1. CuAgB2Se4 in I-42m, tetragonal: ML-r2SCANh density ρ 5.84 g/cm3